At the ML-DFT-HSE06 level, C10H8N2Se [P-1, triclinic] shows an estimated E_g of 3.1 eV.
According to ML-r²SCAN with HSE06 band edges, LaRh2 on β-Ga2O3(100) (remark: this method failed a lab check) has an n-SBH of 0.2 eV.
At the ML-DFT-r2SCAN level, Li3CeP2 [P-3m1] shows an estimated E_g of 0.2 eV.
At the ML-r²SCAN+rVV10 with HSE06 band edges level, a francium-site vacancy (VFr) in FrSbH2Cl8 [P-1, triclinic] (remark: further charges may be stable) shows a trap level E_t − E_v (-1/0) of 1.5 eV.
According to ML-DFT-r2SCAN, Sr2Ca5Ac4Mg3 [Cm, monoclinic] has an ω_p of 1.6 eV.
At the ML-DFT-r2SCAN level, In2Ni2Pd2PtPbAu [P21, monoclinic] shows an elastic shear modulus of 33 GPa.
According to ML-DFT-HSE06, CaCuBN6O4 [P4/mmm] has an optical dielectric constant of 2.8.
At the ML model of a learned potential level, amorphous 73.9SiO2-21.2Ta2O5-4.8MgO (mol%) shows a mass per unit volume of 3.9 g/cm³.
At the ML-DFT-HSE06 level, CuGaSrS4 [Imma, orthorhombic] shows an estimated E_g of 0.1 eV.
According to ML-DFT-HSE06, Ca2PbSi3O9(01-1) [P-1, triclinic] (from the bulk band edges) has a valence band maximum below the vacuum level of 7.4 eV.
At the ML-DFT-r2SCAN level, F-terminated diamond(110) covered by NiSb shows an interfacial energy of -3.8 J/m^2.
According to ML-DFT-r2SCAN, Na3Sr3Gd [Imm2] has an estimated E_g of 0.0 eV.
According to ML-r²SCAN+rVV10 with HSE06 band edges, BaMg2Sb2(0001) [P-3m1] with a ScGe(001) [Cmcm] overlayer, lattice match 2 (remark: this method failed a lab check) has an n-SBH of 0.4 eV.
According to ML-HSE06 + spin-orbit coupling, AlSb/Al0.0625Ga0.9375Sb on AlAs0.75Sb0.25(001) (remark: this method failed a lab check) has a hole barrier from AlSb into Al0.0625Ga0.9375Sb of -0.4 eV.
At the ML-r²SCAN+rVV10 level, monolayer α-In2Se3 (tetrahedral In down) on Td-MoTe2 shows an unrelaxed work of adhesion of 0.2 J/m^2.
According to ML-r²SCAN+rVV10 with HSE06 band edges, F on Te's site in Ag2CdSiTe2Se2 [C2] (remark: further charges may be stable) has a trap level E_t − E_v (0/+1) of 1.3 eV.
At the ML-r²SCAN+rVV10 level, Ce(001)/TaN-terminated ε-Fe2N-type Ta2N(10−11) (remark: this method failed a lab check) shows a W_sep of 3.0 J/m^2.
According to ML-DFT-r2SCAN, Mn3Zn2SnPd10 [P-4m2, tetragonal] has an estimated E_g of 0.0 eV.
At the ML-r²SCAN+rVV10 level, Cu2Hg5Ca4 [P4/mnc] shows a ΔE_f of -0.4 eV per atom.
According to ML-DFT-r2SCAN, Sc3Si5 on CdTe(001) has an interfacial energy of 0.1 J/m^2.
At the ML-RPBE level, MgCa7As2(001) [I4/mmm, tetragonal] shows a DFT (RPBE) adsorption energy for H* of -0.7 eV.
According to ML-r²SCAN+rVV10, amorphous 64.9SiO2-23Li2O-12.2B2O3 (mol%) (remark: a learned potential made the glass) has a density (d) of 2.3 g/cm³.
According to ML-r²SCAN+rVV10 with HSE06 band edges, Si3N4(10-10) [P63/m] with a NbSe2(0001) [P63/mmc] overlayer, lattice match 3 (remark: this method failed a lab check) has an n-SBH of 4.4 eV.
At the ML-r²SCAN+rVV10 with HSE06 band edges level, the SrZnF4(112) [I41/a]/BiVO4(010) [C2/c] heterojunction shows a hole barrier from SrZnF4 into BiVO4 of -2.4 eV.